| Crystal | Method | Remark | Schottky barrier to the conduction band [eV] |
|---|---|---|---|
| TaO<sub>2</sub>(100)/AlAs(110) interface | ML-r2SCAN+rVV10 with HSE06 band edges | this method failed a lab check | 0.99 |